Q: What does ML-r²SCAN with HSE06's shift give for amorphous Te49Sb32Se19 (remark: a learned potential made the glass; this method failed a lab check)?
A: The predicted E_Tauc is 0.72 eV.

Task: estimate the ML-r2SCAN result for Sr2ZnVSi5O13 (P-1).
Answer: formation energy -2.90 eV per atom

Task: estimate the ML-r²SCAN+U result for MnSb2O6 (manganese(II) antimonate) (Pbcn).
Answer: average electron effective mass 0.32 m0

Q: What does ML-r2SCAN give for Cu3Ga(BO3)3 (R-3) (remark: without LO-TO splitting)?
A: The highest-frequency Γ mode without LO–TO splitting is 1337 cm-1.

Q: What does ML-PBEsol+U give for CaGd3AsO7 (P6_1)?
A: The ε_∞ is 4.37.

Q: What does an ML model of a learned potential give for amorphous Sb46S43Ga11?
A: The density (d) is 4.66 g cm⁻³.

Q: What does ML-r²SCAN with HSE06's shift give for amorphous Si58B35P7 oxide (remark: a learned potential made the glass; this method failed a lab check)?
A: The predicted E_Tauc is 8.12 eV.

Task: estimate the ML-r²SCAN+rVV10 result for RbNa4Ag2IBr6 (P21/c).
Answer: predicted band gap 2.86 eV